{"compound": "Sc₄AgP", "space_group": "#176", "method": "ML-r²SCAN", "ρ(300 K) [μΩ cm]": 116}